P3221 SiO2(10-10) on Pnma ScAlO3(001) by ML-r2SCAN+rVV10 with HSE06 band edges => VBO (SiO2 − ScAlO3) -1.2 eV
MnSc2TiO6 (space group P21/c) by ML-r2SCAN+U => shear modulus G 79 GPa
amorphous In39Ti30Ta27Sn4 oxide by ML-r²SCAN (remark: a learned potential made the glass) => static relative permittivity εr 20
GdO_x-inserted amorphous SiO2/HfO2 at a cation dose of 3.6×10¹⁴ cm⁻² by ML-r²SCAN (remark: a learned potential made the glass; this method failed a lab check; the HfO2 is largely crystalline) => ΔVt -0.45 V
a-Al2O3–Re3Cu interface by ML-r²SCAN (remark: a learned potential made the glass; this method failed a lab check) => gate electrode EWF 4.2 eV
Fd-3m ZnAl2S4(110) on R-3c Al2O3(01-12) by ML-r2SCAN+rVV10 with HSE06 band edges => VBO (ZnAl2S4 − Al2O3) 2.0 eV
Y2NiIr4Sb3 (space group P-4m2) by ML-r²SCAN => predicted band gap Eg 0.0 eV
tetragonal GaScSr2Se5 (space group P4/mcc) by ML-r2SCAN+rVV10 => me* 0.4 m₀
hocartite (SnFeAg2S4), Ag diffusion via vacancies, ion charge: 1, path: the easiest by ML-HSE06 on a learned potential's paths => migration barrier 0.5 eV
rhombohedral Hf2MgSiMo (space group R3m), (10-11) slab by an ML model of the study of adsorption in HSE06 (starting from r2SCAN's structures) => CO adsorption energy (HSE06) -2.7 eV
TaGe2 on CdS(10-10) by ML-r2SCAN with HSE06 band edges (remark: this method failed a lab check) => n-type Schottky barrier height 0.2 eV
Cu2As on AlAs(001) by ML-r²SCAN => interface energy 0.6 J/m2
HgSO4 (space group Pmn21) by ML-r2SCAN+rVV10 => ΔEf -1.2 eV/atom
rhombohedral V10Si3O16 (space group R-3m) by ML-r2SCAN+U and HSE06 => static dielectric constant 8
SrNiO3 (space group P6322) by ML-r2SCAN+U (remark: without LO-TO splitting) => highest-frequency Γ mode without LO–TO splitting 658 1/cm
Td-MoTe2/ML MoSSe (S side down) contact by ML-r2SCAN+rVV10 with HSE06 band edges (remark: this method failed a lab check) => n-type Schottky barrier height 0.4 eV